Calculated results with some random noise added

Formula	Case	Method	Binding energy for (F_O-Ti_Hf)^{0} from F_O^{+1} + Ti_Hf^{-1} (energy cost of separating the pair) [eV]
monoclinic HfO2	F_O-Ti_Hf	approximate HSE	0.78